Estimated by a model fitted to DFT

* Pd3S(110)/Cu(111) interface: surrogate r2SCAN+rVV10 ideal work of separation (W_sep) 2.5 J/m²
* VB(010)/YCu5(10-10) interface: surrogate r2SCAN+rVV10 ideal work of separation (W_sep) 3.8 J/m²
* InTe(110)/Re(10-11) interface: surrogate r2SCAN+rVV10 ideal work of separation (W_sep) 2.5 J/m²
* CrB4(101)/Tb(10-10) interface: surrogate r2SCAN+rVV10 ideal work of separation (W_sep) 3.8 J/m²
* Fe2B(001)/MgS(100) interface: surrogate r2SCAN+rVV10 (remark: this method failed a lab check: work of separation) ideal work of separation (W_sep) 1.6 J/m²
* cubic PbTiO3(110)/RuS2(100) interface: surrogate r2SCAN+rVV10 ideal work of separation (W_sep) 1 J/m²
* P4/mmm Ba2Nb5O9(001) on Fm-3m SrS(100): surrogate r2SCAN+rVV10 (remark: this method failed a lab check: work of separation) ideal work of separation (W_sep) 1.8 J/m²
* ZnSnP2(110)/Sb2Se3(100) interface: surrogate r2SCAN+rVV10 ideal work of separation (W_sep) 0.4 J/m²
* Na(100)/IrO2(110) interface: surrogate r2SCAN+rVV10 ideal work of separation (W_sep) 2.3 J/m²
* YPt2(110)/NbRh3(110) interface: surrogate r2SCAN+rVV10 ideal work of separation (W_sep) 4.6 J/m²
* P63/mmc Zr2InN(0001) on Fm-3m Pt(111): surrogate r2SCAN+rVV10 ideal work of separation (W_sep) 5.9 J/m²
* HoMg(100)/TiSi(001) interface: surrogate r2SCAN+rVV10 ideal work of separation (W_sep) 2.7 J/m²
* GdNbO4(110)/CaCN2(11-20) interface: surrogate r2SCAN+rVV10 ideal work of separation (W_sep) 1.2 J/m²
* LaNi2(111)/CoSi2(111) interface: surrogate r2SCAN+rVV10 ideal work of separation (W_sep) 3 J/m²
* Fm-3m BaO(100) on Fm-3m ThO2(110): surrogate r2SCAN+rVV10 ideal work of separation (W_sep) 1.4 J/m²
* VH2(110)/NiAl(111) interface: surrogate r2SCAN+rVV10 ideal work of separation (W_sep) 3.1 J/m²
* Ta4N5(001)/Y2Ge2O7(001) interface: surrogate r2SCAN+rVV10 (remark: this method failed a lab check: work of separation) ideal work of separation (W_sep) 2 J/m²
* TiB(001)/Cr3Si(110) interface: surrogate r2SCAN+rVV10 ideal work of separation (W_sep) 5.1 J/m²
* FeNi3(100)/Mo5Si3(100) interface: surrogate r2SCAN+rVV10 ideal work of separation (W_sep) 5.1 J/m²
* Ni2B(110)/Ir(111) interface: surrogate r2SCAN+rVV10 ideal work of separation (W_sep) 4.6 J/m²
* Ca(111)/V2C(110) interface: surrogate r2SCAN+rVV10 (remark: this method has passed no lab check, and failed one on pairs that react) separation work 2.3 J/m²
* CoSi2(111)/Cd(0001) interface: surrogate r2SCAN+rVV10 ideal work of separation (W_sep) 1.3 J/m²
* LiTl(111)/LiNbO2(0001) interface: surrogate r2SCAN+rVV10 (remark: this method failed a lab check: work of separation) ideal work of separation (W_sep) 1.3 J/m²
* Cu(111)/Cr(111) interface: surrogate r2SCAN+rVV10 ideal work of separation (W_sep) 3.5 J/m²